Approximate values from a learned model for real and hypothetical materials (not calculations).

We ran ML-HSE06 on Al3N8TaTi3 (space group R-3m) and found that its predicted VBM–CBM gap is 0.00 eV.
When Al2HgTe2 (space group P-3m1) is calculated with ML-HSE06+D3, the predicted VBM–CBM gap is 0.82 eV.
We ran ML-HSE06 on Li4PbPtO6 (space group C2) and found that its predicted VBM–CBM gap is 3.22 eV.
We ran ML-HSE06 on BiCu3F11Fr2 (space group Cm) and found that its predicted VBM–CBM gap is 4.35 eV.